A fitted model's guesses (not calculations).

With ML-DFT (r2SCAN), we obtain for amorphous Hf55Pb17Ta15Zr13 oxide (remark: a learned potential made the glass) a static relative permittivity of 21.
Calculations on ordered Al1.5In1.5Bi2 [#87] with ML-r²SCAN+rVV10 yield a predicted band gap E_g of 0.0 eV.
With ML-r²SCAN+rVV10, we obtain for the (110) face of Ag2In2SiS6 [#9] a surface energy σ of 0.5 J/m^2.
Calculations on the CaMg2Bi2 (10-11) [P-3m1]/CaBr2 (100) [Pnnm] interface with ML-r²SCAN+rVV10 with HSE06 band edges yield a barrier height for holes going from CaMg2Bi2 to CaBr2 of 4.3 eV.
Calculations on TaMnCoGa [F-43m] with ML-DFT (r2SCAN) yield an electronic dielectric constant of 30.
Calculations on the (311) face of Zr9Sc4SbRuAu6 [#12] with ML-DFT (r2SCAN) yield a WF of 3.8 eV.
Calculations on KHI2 [#71] with ML-DFT (r2SCAN) (remark: without LO-TO splitting) yield a highest phonon wavenumber at q = 0 (without LO–TO splitting) of 945 cm^-1.
With ML-r²SCAN+rVV10 with HSE06 band edges, we obtain for P42/mnm TiO2(110) on Amm2 KNbO3(010), fit 2 a barrier height for holes going from TiO2 to KNbO3 of 0.5 eV.
Calculations on Fm-3m YAs(100) on P-4m2 HgCdTe2(001) [zincblende (100)] with ML-r²SCAN+rVV10 with HSE06 band edges (remark: this method failed a lab check) yield an E_c − E_F at the interface of 0.0 eV.
With ML-hybrid DFT (HSE06), we obtain for K-site Ba (BaK) in KCu2NbSe4 [#40] (remark: further charges may be stable) a (0/+) CTL above the VBM of 1.8 eV.
With ML-r²SCAN+U, we obtain for Ra2MnO4 [#139] (at a temperature of 300 K) a monoisotopic lattice thermal conductivity of 5 W m⁻¹ K⁻¹.
Calculations on Y2NiPt3Sb4 [#115] with ML-DFT (r2SCAN) yield a predicted band gap E_g of 0.0 eV.
Calculations on the (10-13) surface of Cs2Cu [P63/mmc] with ML-r²SCAN+rVV10 yield a surface energy σ of 0.1 J/m^2.
Calculations on glassy As49In20Te31 with ML-r²SCAN+rVV10 (remark: a learned potential made the glass) yield a Young's modulus of 29 GPa.
Calculations on glassy Ga0.93Zn0.04Sn0.03O1.495 with ML-r²SCAN+rVV10 (remark: a learned potential made the glass) yield a mass density ρ_m of 5.3 g/cm³.
With ML-DFT (r2SCAN), we obtain for Y6Zr3Ni2Ir6Rh6 [#42] a predicted band gap E_g of 0.0 eV.